Rough figures, taken from calculations and perturbed at random

Calculations on the 1NN complex of the F-on-O substitution with a single Y atom replacing Hf in ferroelectric orthorhombic HfO2 with approximate HSE06 yield a transition level for +1/0 relative to the VBM of 0.2 eV.